Estimated by a model fitted to DFT

baddeleyite (O2Zr), Cu–Ga complex (Cu_i–Ga_Zr) | ML-HSE06 | complex binding energy for (Ga_Zr–Cu_i)^{••} formed from Ga_Zr^{×} + Cu_i^{••} (positive means attraction): 1.11 eV
quartz (O2Si) [P3_221, no. 154], Sn–Re complex (SnSi–ReSi) | ML-estimated HSE06 | complex binding energy for E_F at the CBM (positive means attraction): 0.01 eV
hexagonal La2O3 [P-3m1, no. 164], S–Ge complex (SO–GeLa) | ML-estimated HSE06 (remark: shallow levels aren't counted) | (+1/+3) charge transition level above the VBM: 1.87 eV
zinc-blende SiGe [F-43m], As on Si's site next to C on Ge's site, an ordered alloy | ML-HSE06 | complex binding energy for (As_Si–C_Ge)′ formed from As_Si^{•} + C_Ge^{×} + 2 e⁻ (positive means attraction): 0.34 eV
rutile SnO2 [P42/mnm], Mo on Sn's site next to Si on Sn's site | ML-predicted HSE06 | complex binding energy for (Mo_Sn–Si_Sn)^{•} formed from Mo_Sn^{•} + Si_Sn^{×} (positive means attraction): 0.23 eV
tetragonal SrTiO3 [I4/mcm], Cu on Sr's site next to Na on Ti's site | ML-predicted HSE06 | complex binding energy for neutral pair from neutral constituents (positive means attraction): 0.8 eV
β-Ga2O3, Zr–P complex (ZrGa–PGa) | ML-estimated HSE06 | complex binding energy for Fermi level at the host's own trapped hole's level (positive means attraction): -0.52 eV
monoclinic HfO2, vacancy–Lu complex (VHf–LuHf) | ML-HSE06 | complex binding energy for (Lu_Hf–V_Hf)′′′ formed from Lu_Hf′ + V_Hf′′ (positive means attraction): -0.02 eV
α-Al2O3, Ni–Sc complex (Ni_i–Sc_Al) | estimated HSE06 | complex binding energy for (Sc_Al–Ni_i)′ formed from Sc_Al^{×} + Ni_i′ (positive means attraction): 1.02 eV
β-Si3N4 [P63/m], B on Si's site next to Zr on Si's site | estimated HSE06 | complex binding energy for (B_Si–Zr_Si)^{×} formed from B_Si^{×} + Zr_Si^{×} (positive means attraction): 0.45 eV
cubic Y2O3 [Ia-3], Sr on Y's site next to Zr on Y's site | estimated HSE06 (remark: shallow levels aren't counted) | (-2/-1) charge transition level below the CBM: 0.07 eV
zinc-blende GaP [F-43m], Se on P's site next to a vacancy of P | ML-estimated HSE06 (remark: shallow levels aren't counted) | (0/+2) charge transition level above the VBM: 0.79 eV
zinc telluride ZnTe, Al diffusing interstitially, q = +3 | ML-r²SCAN | migration barrier: 1.11 eV
diamond (C), Zn–Mg complex (ZnC–MgC) | ML-predicted HSE06 (remark: shallow levels aren't counted) | (-1/0) charge transition level below the CBM: 2.6 eV
monoclinic indium gallium zinc oxide InGaZnO4 [P2/m, no. 10], Si–Fe complex (SiGa–FeZn), atomically ordered alloy | estimated HSE06 | complex binding energy for (Fe_Zn–Si_Ga)^{••} formed from Fe_Zn^{•} + Si_Ga^{•} (positive means attraction): -0.3 eV
bixbyite In2O3 [Ia-3, no. 206], vacancy–W complex (VO–WIn) | estimated HSE06 (remark: shallow levels aren't counted) | (+2/+3) charge transition level above the VBM: 2.29 eV
alpha-OSn [P4/nmm, no. 129], S–K complex (SO–KSn) | surrogate HSE06 | complex binding energy for E_F at the VBM (positive means attraction): 0.61 eV
α-quartz GeO2, Mo diffusing interstitially, q = +4 | ML-HSE06 | migration barrier: 1.46 eV
C-type O3Sc2, Cu–Zr complex (Cu_i–Zr_Sc) | estimated HSE06 (remark: shallow levels aren't counted) | (0/+2) charge transition level above the VBM: 4.57 eV
zinc-blende GaAs [F-43m], Zn on Ga's site next to interstitial Cu | surrogate HSE06 | complex binding energy for E_F at the CBM (positive means attraction): 0.51 eV
c-BN, Si–Nb complex (SiB–NbB) | surrogate HSE06 | complex binding energy for neutral pair from neutral constituents (positive means attraction): 1.65 eV
wurtzite GaN [P63mc], P on Ga's site next to a vacancy of Ga | ML-estimated HSE06 | complex binding energy for neutral pair from neutral constituents (positive means attraction): 5.27 eV
Ge, O–Al complex (OGe–AlGe) | ML-HSE06 | complex binding energy for (Al_Ge–O_Ge)^{•} formed from Al_Ge′ + O_Ge^{••} (positive means attraction): 1.57 eV
4H-CSi, migration of the Ba_Si–V_Si pair, q = -4 | estimated r²SCAN | migration barrier: 3.73 eV